Crystal, Functional, Remark, Mass density [g cm⁻³]
amorphous B79La21 oxide, ML-r²SCAN+rVV10, a learned potential made the glass, 3.4
amorphous Te87B13 oxide, ML-r²SCAN+rVV10, a learned potential made the glass, 5.4
melt-quenched amorphous TaAlTiOx (Ta:Al:Ti = 85:11:4), ML-r²SCAN+rVV10, a learned potential made the glass, 7.0
amorphous Hf86Ni14 oxide, ML-r²SCAN+rVV10, a learned potential made the glass, 9.3
amorphous Co68B25Si7, ML-r2SCAN, a learned potential made the glass, 7.9
melt-quenched amorphous Bi0.46Zr0.35Al0.19Ox, ML-r²SCAN+rVV10, a learned potential made the glass, 6.7
melt-quenched amorphous Si0.5Al0.36Mg0.14Ox, ML-r²SCAN+rVV10, a learned potential made the glass, 2.6
amorphous La61Ga34Co5 oxide, ML-r²SCAN+rVV10, a learned potential made the glass, 5.9
amorphous Mg39W32Te29 oxide, ML-r²SCAN+rVV10, a learned potential made the glass, 5.4
amorphous Nb51W30S19 oxide, ML-r²SCAN+rVV10, a learned potential made the glass, 4.1
"melt-quenched amorphous Al-Ca-Si-O-N (cation ratio Al:Ca:Si = 72:17:11, N/(N+O) = 0.17)", ML-r²SCAN+rVV10, a learned potential made the glass, 3.0
amorphous As17Ge83, ML-r²SCAN+rVV10, a learned potential made the glass, 5.3